# Properties predicted by machine learning for real and hypothetical materials (not simulated directly)

With ML-r²SCAN, we obtain for YMg6V3Cu4Sn3Ir in P4/nmm a unscreened plasma energy of free electrons of 2.49 eV.
Calculations on Nd2MnAl3Sb4Pt4 in P4/nmm with ML-r²SCAN yield a unscreened plasma energy of free electrons of 2.91 eV.